Surrogate-model predictions (not calculations)

compound & symmetry & system & method & remark & result \\
\hline
cubic Cs$_{2}$NaYBr$_{6}$ (cesium sodium yttrium bromide) & Fm-3m, No. 225 & Cu$_{\mathrm{i}}$ & an ML model of the study of a defect (r2SCAN+rVV10, against HSE06's band edges) & further charges may be stable & defect's formation energy in mid-gap, under the growth that favours it 1.7 eV \\
PdGeTeS2 & C2/m & interstitial Co & an ML model of the study of a defect (r2SCAN+rVV10, against HSE06's band edges) & further charges may be stable & defect's formation energy in mid-gap, under the growth that favours it 1.5 eV \\
orthorhombic ordered Al$_{0.5}$Ga$_{1.5}$PbO$_{4}$ & Pmmm, No. 47 & Al$_{\mathrm{Pb}}$, in the growth that favours it most & ML-r2SCAN with HSE06 band edges & further charges may be stable & formation energy with Fermi level in mid gap 1.8 eV \\
orthorhombic Sr$_{2}$ZnS$_{3}$ (strontium zinc sulfide) & Pnma, No. 62 & Li$_{\mathrm{Zn}}$, in the growth that favours it most & ML-r2SCAN with HSE06 band edges & further charges may be stable & formation energy with Fermi level in mid gap -0.5 eV \\